Values estimated by a neural network for possibly hypothetical materials:

Compound & Space group & Theory & Interband contribution to ε2 at 3 eV \\
\hline
ScBiSe & I4/mmm & ML-r2SCAN & 12.1 \\